1. Ti2GeSb6O21 in I4/mmm: ML-DFT-HSE06 estimated band gap 3.29 eV
2. Sr9As2Se6 in P-31m, trigonal: ML-DFT-HSE06 estimated band gap 1.51 eV
3. Sr2MgMnSn2O8 in C2/m, monoclinic: ML-G0W0 with spin-orbit coupling estimated band gap 2.64 eV
4. SrSnS2 in Pmmn: ML-G0W0 with spin-orbit coupling estimated band gap 1.04 eV
5. CsLiFeBiO4 in P-1, triclinic: ML-DFT-HSE06 estimated band gap 3.91 eV
6. HgPb7Se8 in P21: ML-HSE06 with spin-orbit coupling estimated band gap 0.75 eV
7. RbAg2VSe3S in Ama2, orthorhombic: ML-G0W0 with spin-orbit coupling estimated band gap 1.82 eV
8. Tl2ZnNiCl6 in Fm-3m, cubic: ML-DFT-HSE06 estimated band gap 3.25 eV
9. Ce2CrSe4 in P-1: ML-DFT-HSE06 estimated band gap 1.32 eV
10. Tl8Si3GeTe10Se2 in P21, monoclinic: ML-DFT-HSE06 estimated band gap 1.25 eV
11. Ag3TaS4 in Pm, monoclinic: ML-DFT-HSE06 estimated band gap 1.76 eV
12. Ca3Mg2SiO7 in Fddd, orthorhombic: ML-DFT-HSE06 estimated band gap 5.41 eV